Calculated results with some random noise added

approximate HSE06 gives Li replacing a Zn atom paired with N substituting for O in wurtzite ZnO (space group P63mc) (remark: the host may rearrange around Li_Zn–N_O(+4); the host may rearrange around Li_Zn–N_O(+2)) a (+4/+2) level measured from the valence band maximum of 0.75 eV. approximate HSE06 predicts that N replacing an O atom beside substitutional C on the O sublattice in monoclinic HfO2 (remark: a level of C_O–N_O may be missing) has a binding energy (positive if they attract) (between neutral defects) of 2.94 eV. approximate r2SCAN predicts that interstitial Ni atoms in the +2 charge state in AlN (space group P63mc) (wurtzite, unpaired electrons: 2) has a long-range migration barrier (within the (0 0 1) plane) of 2.14 eV. approximate HSE06 gives the C_N-V_N pair in bulk hexagonal BN (remark: C_N–v_N(-1) has rearranged away from the named sites) a binding energy (positive if they attract) (Fermi level at the conduction band's bottom) of -0.29 eV. approximate HSE06 predicts that the Cl_C-H_i pair in 4H-SiC has a complex binding energy with E_F at mid-gap of 2.1 eV. approximate HSE06 gives a single Hf atom replacing Ge paired with substitutional N on the O site at nearest-neighbour distance in hexagonal GeO2 a binding energy (positive if they attract) (Hf_Ge(0) + N_O(+1) → Hf_Ge–N_O(+1)) of 0.71 eV. approximate r2SCAN gives B in interstitial configuration, q = +1 in GaN (space group P63mc) (wurtzite) a rate-limiting migration barrier (within the (0 0 1) plane) of 1.65 eV. approximate HSE06 predicts that the Sc vacancy directly beside a single H interstitial in C-type Sc2O3 (remark: the host may rearrange around v_Sc–H_i(+2); the host may rearrange around v_Sc–H_i(+1)) has a transition level above valence band (+2/+1) of 0.9 eV.